According to ML-r2SCAN+rVV10, amorphous Si₀.₆₇Li₀.₂₂Ca₀.₁₁O₀.₆₅N₀.₆ (remark: a learned potential made the glass) has a mass per unit volume of 2.70 g cm⁻³.
According to ML-r2SCAN+rVV10, amorphous W₇₆H₂₄ (2.518 g/cm3) (remark: a learned potential made the glass) has a formation energy relative to the pure elements of 0.51 eV/atom.
According to ML-r²SCAN, Al₂VSe₄ in C2/m, monoclinic has an effective mass of electrons of 0.68 m_e.
At the ML-r²SCAN level, amorphous Si₀.₆₁N₀.₁₂H₀.₂₇ (2.341 g/cm3) (remark: a learned potential made the glass) shows a low-frequency dielectric constant of 13.4.
According to ML-r²SCAN, the (110) surface of BaSnSiO5 in C2/c (from the bulk band edges) has an ionization potential (IP) of 7.14 eV.
At the ML-r²SCAN level, a single aluminum impurity atom in Ge in P6₃/mmc, hexagonal shows a solution energy referenced to the solute's elemental chemical potential of 0.24 eV.
According to ML-r²SCAN, a single arsenic impurity atom in Rh in Fm3̄m, cubic has a solution energy referenced to the solute's elemental chemical potential of -0.21 eV.
At the ML-r2SCAN+rVV10 level, monolayer MoSSe (Se side down) on Ca2N shows an unrelaxed interfacial cleavage energy of 1.24 J m-2.
According to ML-r²SCAN, Na₇BiPb₂HgTeO₁₂ in P2, monoclinic (temperature: 300) has an isotopically pure average lattice thermal conductivity at 300 K (r2SCAN, BTE) of 1.41 W/m·K.
According to ML-r2SCAN+rVV10 with HSE06 band edges, C2/m Ni3Sn4(001) on I4mm Pb2ZrTiO6(110) [perovskite (100)] (remark: this method failed a lab check) has an electron injection barrier of 0.86 eV.
At the ML-r2SCAN+rVV10 level, the Ca(111)–B-terminated ReB₂(0001) interface (remark: this method failed a lab check) shows a work of separation W_sep of 2.62 J m-2.
According to ML-r²SCAN, amorphous Ge35W28Zn22Ga15 oxide (remark: a learned potential made the glass) has a low-frequency dielectric constant of 8.8.